formula; symmetry; case; theory; result
potassium indium aluminum chloride (KInAl2Cl8); P-3m1; -; ML-r²SCAN+rVV10; hole mass 5.5 m_e
sodium silver indium oxide (Na3Ag2InO6); C2/m; -; ML-r2SCAN; hole mass 3.2 m_e
strontium gallium oxide (SrGa2O4); P21/c; -; ML-r2SCAN; hole mass 11.8 m_e
ZnAlAsS; Pmn21; -; ML-HSE06 with spin-orbit coupling where it matters, averaged at 300 K, over all directions; mean hole mass in HSE06 0.47 mₑ
Sr4SiHg2TeSe3; C2; -; ML-r²SCAN+rVV10; hole mass 0.70 m_e
RbAsS2; R3c; -; ML-r²SCAN+rVV10; hole mass 3.3 m_e
calcium tungsten oxide (CaWO4); P2/c; -; ML-r²SCAN+U; hole mass 3.12 m_e
Cs2KAlSb2; Ibam; -; ML-r²SCAN+rVV10; hole mass 1.25 m_e
SbSe6IF6; P2/c; -; ML-r²SCAN+rVV10; hole mass 2.85 m_e
radium strontium thorium antimonide (Ra3SrTh4Sb8); Cmm2; -; ML-r²SCAN+rVV10; hole mass 0.49 m_e
NaMoO2(AsO4); Pca21; -; ML-r2SCAN; hole mass 7.4 m_e
potassium zinc bromide (K3ZnBr5); I4/mcm; -; ML-r²SCAN+rVV10; hole mass 2.61 m_e
francium nickel fluoride (Fr3NiF6); Fm-3m; -; ML-r²SCAN+U; hole mass 5.0 m_e
ZnSnSi4O10; P4/ncc; -; ML-r2SCAN; hole mass 6.4 m_e
Ce2Se2S5O5; C2/c; -; ML-r2SCAN; hole mass 4.0 m_e
RaFeTeIO8; Cmc21; -; ML-r²SCAN+U; hole mass 5.8 m_e
sodium strontium chromium hydride (NaSrCrH6); P1; -; ML-r2SCAN; hole mass 28.5 m_e
RbNaPaBr6; Pna21; -; ML-r²SCAN+rVV10; hole mass 48 m_e
Ga2SiO5; P-1; -; ML-r2SCAN; hole mass 3.8 m_e
Cu2MoS4; I-42m; -; ML-r²SCAN+rVV10; hole mass 1.20 m_e
BaSr2Zn3Cu3O9; P1; -; ML-r2SCAN; hole mass 0.93 m_e
Pd2OF2; P21/m; -; ML-r²SCAN+rVV10; hole mass 2.16 m_e
lanthanum nickel fluoride (LaNiF5); C2/c; -; ML-r²SCAN+U; hole mass 13.9 m_e
Li4Ag2Hg3Ge3Te4Se8; I-4; carriers: holes; ML-HSE06 with spin-orbit coupling where it matters, averaged at 300 K, over all directions; mean hole mass in HSE06 0.79 mₑ